Rough figures, taken from calculations and perturbed at random

formula, space group, case, functional, remark, result
m-HfO2, -, 1NN complex of a vacant O site with the Si-on-Hf substitution, approximate HSE06, -, stabilization energy of the pair in Si_Hf(-1) + v_O(0) → Si_Hf–v_O(-1) 1.24 eV
4H-SiC, -, arsenic in place of one silicon atom paired with germanium at a silicon site, approximate HSE06, -, binding energy (positive if they attract) (As_Si(+1) + Ge_Si(0) → As_Si–Ge_Si(+1)) -0.08 eV
germanium, -, nearest-neighbour configuration of F at an interstitial site and an extra F atom between lattice sites, approximate HSE06, -, binding energy evaluated at mid-gap 0.45 eV
HfZrO4, Pc, "substitutional Ti on the Hf site paired with Al substituting for Zr at nearest-neighbour distance, an ordered alloy", approximate HSE06, the host may rearrange around Al_Zr–Ti_Hf(+2); the host may rearrange around Al_Zr(+1), binding energy (positive if they attract) (Al_Zr(+1) + Ti_Hf(+1) → Al_Zr–Ti_Hf(+2)) 0.5 eV
zinc-blende GaP, -, N on P's site next to interstitial H, approximate HSE06, -, Fermi-level-dependent binding energy at the valence band's top 1.21 eV